The numbers that follow are not calculations or measurements: all are machine-learned estimates of what the specified method would give. Some random noise has been added.

The segregation energy (dopant energy at the best interface site minus that inside the semiconductor) obtained with ML-r2SCAN for the In-on-Si substitution at the Si(001) face beneath a layer of amorphous Nb2O5 (remark: an idealized interface; a learned potential made the glass) is -0.65 eV.
For the N interstitial at the buried interface of Sb (arsenic type)-covered Si(111) (remark: an idealized interface), we find the ML-r2SCAN interface segregation energy to be -1.27 eV.
Estimated work of separation after relaxation for the Al(001)/C49-type HfSi2(111) junction incorporating 3.9 atoms/nm² of N (remark: this method has passed no lab check, and failed one on pairs that react) (ML-r2SCAN+rVV10): 1.77 J/m².
At the ML-HSE06 level, the complex binding energy (sum of the two neutral formation energies minus that of the neutral pair) for an interstitial Na atom and an interstitial Ru atom side by side in bulk 2H-WS2 is 1.0 eV.
When a dopant-vacancy complex of composition Se2As2V in silicon is treated with ML-HSE06, the total binding energy (fully separated minus clustered, neutral charge states throughout) is about 9.2 eV.
The defect binding energy (pair and separate parts all uncharged, positive means bound) for a pair of adjacent defects in monolayer MoSe2 comprising substitutional Be on the Mo site and As at a site normally held by Se, according to ML-HSE06, is 0.85 eV.
The short answer is that the ML-HSE06 pair stabilization energy (energy saved by combining two neutral defects into a neutral complex) for a vacant S site directly beside substitutional Br on the S site in monolayer MoS2 is about 1.6 eV.
According to ML-HSE06, the interstitial-to-cluster binding energy for the defect in Si (Fd-3m) made by adding a single vanadium interstitial to a monovacancy with two Bi substituted in its first shell (remark: all defects neutral) equals about 2.49 eV.
Next is a single N interstitial at the interface of amorphous TaYO4 on Si(001) (remark: an idealized interface; a learned potential made the glass), where ML-r2SCAN puts the segregation energy per dopant atom at about -1.4 eV.
ML-HSE06 | the Cu interstitial added to a monovacancy with two Sb substituted in its first shell in germanium | capture energy (drop in energy on adding one neutral interstitial to the neutral cluster) | 3.1 eV
Turning to a film of In(101) on VC(001) (rock salt structure) with 0.44 ML of Mg at the interface (remark: this method has passed no lab check, and failed one on pairs that react), the ML-r2SCAN+rVV10 relaxed work of separation (impurity left on the energetically preferred surface) amounts to 1.5 J/m².
If you need the neutral binding energy (referenced to the two isolated neutral defects, positive if pairing is favoured) for a single Na interstitial with an extra Cl atom between lattice sites as its nearest neighbour in CdTe (F-43m), ML-HSE06 gives 1.5 eV.
Q: What is the ML-r2SCAN interfacial work of separation for the Re(0001)/wurtzite-type AlN(11-20) interface with 1/4 ML of O (remark: not checked against measurements)? A: about 2.2 J/m².
